Mg3Rh2Cu in P4/mmm by ML-DFT (r2SCAN) => unscreened intraband plasma energy 5.46 eV